Estimates from a network trained on simulations for possibly hypothetical materials (not calculations).

At the ML-r2SCAN+rVV10 level, the Pb(111)/LaScO$_{3}$(100) interface (remark: this method failed a lab check) shows an ideal work of separation of 0.59 J m-2. At the ML-r2SCAN+rVV10 level, the CuAu(101)/YSi(010) interface (remark: this method failed a lab check) shows an ideal work of separation of 2.36 J m-2.